Formula; Symmetry; Theory; Result
RbTmO2; R-3m; ML-hybrid DFT (HSE06); high-frequency dielectric constant 3.33
LiFe(SeO3)2; I-42d; ML-hybrid DFT (HSE06); high-frequency dielectric constant 3.48
MgCaMnBiO6; P-1; ML-DFT (r2SCAN); high-frequency dielectric constant 5.76
SrZnTl(BiO3)2F; R3; ML-DFT (r2SCAN); high-frequency dielectric constant 4.92
Ca2Mg2ZnIn2Te8; P1; ML-r2SCAN and r2SCAN+rVV10; high-frequency dielectric constant 6.14
LaMoB4; Pbam; ML-hybrid DFT (HSE06); high-frequency dielectric constant 26.0
KGaS2; C2/c; ML-DFT (r2SCAN); r2SCAN-calculated ε_inf 3.90
Na2CeGeSe4; P1; ML-hybrid DFT (HSE06); high-frequency dielectric constant 6.63
RhSnBr5; P21; ML-hybrid DFT (HSE06); high-frequency dielectric constant 4.54
In2Ga3O6N; R3m; ML-hybrid DFT (HSE06); high-frequency dielectric constant 4.07
K4PaO5; P-1; ML-DFT (r2SCAN); high-frequency dielectric constant 3.45
Ca2ZnAsP; C2/c; ML-hybrid DFT (HSE06); high-frequency dielectric constant 8.5